# Properties predicted by machine learning for known or invented materials

With an ML model of the study of adsorption in HSE06 (starting from r2SCAN+rVV10's structures), we obtain for the hexagonal YPdTl (10-10) surface (space group P-62m) a H adsorption energy (HSE06) of -0.64 eV.
With ML-r2SCAN+rVV10, we obtain for the fcc Co(111)/In4Se3(010) interface (remark: this method failed a lab check) a W_sep of 1.23 J/m².